These calculated values have been blurred a little, so none is exact

## zinc-blende InP in F-43m, complex of Cd at a site normally held by In and one P atom in place of a host In atom at nearest-neighbour separation
approximate HSE06 results
transition level for 0/-1 relative to the VBM: 1 eV

## zinc-blende GaAs, O_As-Si_Ga complex
approximate HSE06 results
binding energy, neutral complex from neutral partners: 1.73 eV